Machine-learning estimates, not calculations

formula	theory	remark	work of separation [J/m2]
P4/mmm SrNb4O6(001) on P6/mmm AlB2(10-12)	ML-r2SCAN+rVV10	-	1.98
Mo3Ga (110) (Pm-3n) grown on ZrRh3 (100) (Pm-3m)	ML-r2SCAN+rVV10	-	5.32
Cu (110) (Fm-3m) grown on Ta2Se3 (10-1) (P2_1/m)	ML-r2SCAN+rVV10	-	1.27
Tm (0001) (P6_3/mmc) grown on YMg (110) (Pm-3m)	ML-r2SCAN+rVV10	-	2.16
Sn (101) (I4_1/amd) grown on Cu (110) (Fm-3m)	ML-r2SCAN+rVV10	-	2.25
Sc4C3 (110) (I-43d) grown on LaAlO3 (110) (Pm-3m)	ML-r2SCAN+rVV10	-	1.76
CoPt (101) (P4/mmm) grown on NbSi2 (10-11) (P6_222)	ML-r2SCAN+rVV10	-	3.87
Ag3Sn (001) (Pmmn) grown on Ba3V2O8 (0001) (R-3m)	ML-r2SCAN+rVV10	this method failed a lab check: work of separation	0.55